{"compound": "(010) Sr2ZnSiS5 surface", "space_group": "No. 9", "system": "from the bulk band edges", "method": "ML-HSE", "ionisation energy [eV]": 6.4}
{"compound": "(11-1) ThBPO3N2 surface", "space_group": "No. 14", "method": "ML-r²SCAN", "ionisation energy [eV]": 6.0}
{"compound": "amorphous Ni53Cu22B21Al4", "method": "ML-r²SCAN", "remark": "a learned potential made the glass", "density ρ [g/cc]": 8.1}
{"compound": "YPtSb", "space_group": "No. 216", "system": "O incorporated on the Sb sublattice", "method": "ML-r2SCAN with HSE06 band edges", "remark": "further charges may be stable", "trap level E_t − E_v (0/−1) [eV]": 0.2}